Machine-learning estimates, not calculations

According to ML-estimated HSE06, Fe at an interstitial site adjacent to Si substituting for O in HfO2 (space group Pca21) has a stabilization energy of the pair in Si_O(+6) + Fe_i(+2) → Si_O–Fe_i(+8) of -1.4 eV.